# Estimates from a network trained on simulations for possibly hypothetical materials (not calculations)

HfInNbO6 [#163], calculated at 300 K
functional: ML-r2SCAN+U
% of heat-carrying phonon scattering from 4ph processes: 5.04

CaO6SrTi2 [#26], calculated at 300 K
functional: ML-DFT (r2SCAN)
% of heat-carrying phonon scattering from 4ph processes: 11.7

SSe2Sr3 [#164], calculated at 300 K
functional: ML-r2SCAN+rVV10
% of heat-carrying phonon scattering from 4ph processes: 11.0

AlInMn2O7 [#5], calculated at 300 K
functional: ML-r2SCAN+U
% of heat-carrying phonon scattering from 4ph processes: 7.4

CuGe2O5 [C2/c], at 300 K
functional: ML-r2SCAN+rVV10
% of heat-carrying phonon scattering from 4ph processes: 9.3

C4O7Si8Te [#22], calculated at 300 K
functional: ML-DFT (r2SCAN)
% of heat-carrying phonon scattering from 4ph processes: 6.9

Ni3WS6 [Pa-3], at 300 K
functional: ML-DFT (r2SCAN)
% of heat-carrying phonon scattering from 4ph processes: 3.73

Ga4S7Sn [#31], calculated at 300 K
functional: ML-DFT (r2SCAN)
% of heat-carrying phonon scattering from 4ph processes: 13.5

F3K2 [#36], calculated at 300 K
functional: ML-r2SCAN+rVV10
% of heat-carrying phonon scattering from 4ph processes: 17.7

monoclinic Mo2O8Zr [#15], calculated at 300 K
functional: ML-DFT (r2SCAN)
% of heat-carrying phonon scattering from 4ph processes: 12.6

MgSn2CrC4 [Pmn21], at 300 K
functional: ML-DFT (r2SCAN)
% of heat-carrying phonon scattering from 4ph processes: 3.07

AuCsO8S2 [#12], calculated at 300 K
functional: ML-DFT (r2SCAN)
% of heat-carrying phonon scattering from 4ph processes: 30.1

CdRu2S6 [#150], calculated at 300 K
functional: ML-DFT (r2SCAN)
% of heat-carrying phonon scattering from 4ph processes: 3.87

O3Pd2Zn [#59], calculated at 300 K
functional: ML-r2SCAN+U
% of heat-carrying phonon scattering from 4ph processes: 9.8

CsVWO6 [Ima2], at 300 K
functional: ML-DFT (r2SCAN)
% of heat-carrying phonon scattering from 4ph processes: 12.6

Bi6MnTe10 [#166], calculated at 300 K
functional: ML-r2SCAN+rVV10
% of heat-carrying phonon scattering from 4ph processes: 8.1